Machine-learned estimates follow: all values approximate what the named method would give, and none is a calculation or measurement. Some random noise has been added.

If you need the pairing energy for neutral pair from neutral constituents (isolated defects minus complex) for Cd on Ce's site next to Mo on Ce's site in ceria (CeO2) (Fm-3m), ML-estimated HSE06 gives 0.4 eV.
ML-estimated HSE06 | C at the Ge position neighboring Se at the Si position in zinc-blende SiGe (F-43m, no. 216, alloy in an ordered configuration) | binding energy (positive if they attract) (between neutral defects) | 1.0 eV
Within ML-estimated r2SCAN, the dopant segregation energy for sulfur substituting for Si at an interface site in the Nb3Au2/SiGe(110) stack (remark: an idealized interface) comes to -3.45 eV.
Our ML-estimated HSE06 estimate of the association energy for neutral defects (> 0 is attractive) for a complex of N at the Si position and In at the Ge position in zinc-blende Si<sub>0.5</sub>Ge<sub>0.5</sub> (modeled as an ordered alloy) is about 2.10 eV.
Checked the ML-estimated r2SCAN segregation energy (negative when the best interface site is more stable than a site inside the semiconductor) for a single indium atom replacing Si at the buried interface of NbN-covered Si(001) (remark: an idealized interface) and got about -1.3 eV.
